Estimates, from a fitted model

For each compound: ML-estimated energy gap [eV]; ML-estimated melting temperature [K]
Hf0.84Gd0.16O1.909 = 5.52, 2537
NbRbS₂O₇ = 3.77, 943
Cd₃AsSe₄F = 2.12, 1007
Ca0.99La0.01SnO3 = 4.61, 2270
La3Ag0.82Sn0.85Ge0.15S7 = 2.43, 1551
Ba₀.₆₂Sr₀.₃₈O (Fm-3m, no. 225) = 4.55, 2195
Nd₂S₄MoO₁₄ = 3.24, 929
BiO₃ = 1.77, 1095
Sn₂La₂Se₇ = 0.90, 1276
SrSn4S5 = 1.32, 1145
Fe₃Al₃Ba₅Br₂O₁₃ = 2.53, 1824
Ga₀.₇Al₀.₃P = 2.35, 1747
Hf₃Dy₂K₂O₁₀ = 5.27, 2432
LuRbSiTe₄ = 1.53, 1124
Ge₃P₄ = 1.15, 1049
CaNdCo2SO4 = 1.44, 1649
CsTeCl6 = 2.54, 529
Si0.03Ge0.97P = 1.02, 951
Hg₂Sn₀.₆₉Ge₀.₃₁Se₄ = 1.05, 943
Cl2N2Zn2Zr = 2.79, 1260
Te₄P₅ = 1.17, 661
WS₀.₁₉Se₁.₈₁ = 1.65, 1601
Rb2Pb2Hg2.4Cd0.6S8 = 1.97, 862
I-4 Cu2.03Zn0.988Mo0.052Sn0.66Si0.31Se4 = 1.23, 1136
Ba₀.₄Mg₀.₆In₂Se₄ = 2.13, 1217
CdS₀.₉₄O₀.₀₆ = 2.32, 1582
ZnCl₁.₉₂F₀.₀₈ (Pna2₁, no. 33) = 5.95, 622
InSnSbSe = 0.27, 841
ScAgS₂ = 2.07, 1510
GdHSe = 2.23, 1777
ReMoSr₂O₆ (Fm-3m, no. 225) = 0.13, 2079
ZnYKSe₃ = 2.54, 1391